README: all listed values are machine-learned estimates of what the stated method would give and should not be cited as calculations or measurements. Some random noise has been added.

ML-estimated r2SCAN+rVV10 predicts the work of separation (relaxed separated slabs minus the joined interface, per unit area, with the impurity on its preferred side) for Ag(001) in contact with HfC(001) across an interface containing B at a coverage of 0.69 ML (remark: this method has passed no lab check, and failed one on pairs that react) to be about 2.45 J/m^2.
Question: For the Te-W pair (Te_O–W_i) in o-HfO2 (Pca21, no. 29), what is the binding energy (neutral pair from neutral constituents, energy cost of separating the pair) in ML-estimated DFT-HSE06? Answer: 0.4 eV.
We report the ML-estimated DFT-HSE06 binding energy (energy released on pairing) for neutral defects for As on O's site next to Mn on Ti's site in tetragonal SrTiO3 (I4/mcm) as 1.8 eV.
The ML-estimated DFT-r2SCAN number for the interface segregation energy (referenced to the dopant inside the semiconductor, negative if the best interface site attracts it) of a substitutional Sb atom at the SiGe(110) face beneath a layer of Sb (remark: an idealized interface) is -1.0 eV.
At the ML-estimated DFT-HSE06 level, the complex binding energy (neutral defects, isolated defects minus complex) for the complex formed by an interstitial Pt atom and an interstitial Pt atom in α-germanium is about 0.9 eV.
Here the interstitial binding energy (relative to the existing neutral cluster and a distant neutral interstitial, positive if bound) for the complex formed when an interstitial Mo atom joins a cluster of four Se substituted next to a vacancy in diamond cubic silicon is given by ML-estimated DFT-HSE06 as 0.04 eV.
The predicted work of separation (relaxed, with the impurity staying on whichever surface gives the lower energy) for the Al3Sc(111)/Zr-terminated ZrB2(0001) boundary decorated with Cl at a coverage of 0.62 ML (remark: not checked against measurements), using ML-estimated DFT-r2SCAN, is 0.04 J/m^2.
For B at an interstitial site at the interface that Si(110) forms with WGe2 (MoSi2 type) (remark: an idealized interface), the dopant segregation energy (positive if the dopant prefers the semiconductor interior to every interface site) expected from ML-estimated DFT-r2SCAN is -3.7 eV.
Density functional theory with ML-estimated DFT-r2SCAN puts the bulk-to-interface transfer energy (dopant energy at the best interface site minus that in the semiconductor) for one Na atom in an interstitial position where Y2Au meets Si(001) (remark: an idealized interface) at about -0.99 eV.
ML-estimated DFT-HSE06 binding energy (positive means attraction) for neutral defects for the Cu_Zn-Al_i associate in cubic ZnSe: 3.2 eV.
The ML-estimated DFT-HSE06 result for the binding energy E_b (neutral pair from neutral constituents, positive = bound) of a N–Hf defect pair (N_i–Hf_Zr) in monoclinic ZrO2 is 0.8 eV.
With ML-estimated DFT-r2SCAN, the segregation energy (best interface site versus semiconductor bulk, negative values favour pile-up) for one B atom in place of a host Si atom in the interfacial region of Ta/Si(110) (remark: an idealized interface) is about -0.4 eV.
With exchange and correlation described by ML-estimated r2SCAN+rVV10, the relaxed interfacial work of separation for LiNbO3(11-20) covered first with a sheet density of 2.4e14 Cl atoms per cm² and then with Cu(111) (remark: this method failed a lab check: a work of adhesion's change between two substrates) is 0.8 J/m^2.
Turning to the S_O–V_O pair in beta-Ga2O3 (C2/m), the ML-estimated DFT-HSE06 complex binding energy (positive means attraction) for neutral defects amounts to -0.82 eV.
Based on ML-estimated DFT-HSE06, the binding energy for substitutional Se on the S site with the Mo monovacancy as its nearest neighbour in 1L MoS2 (remark: all defects neutral) is estimated at 0.88 eV.
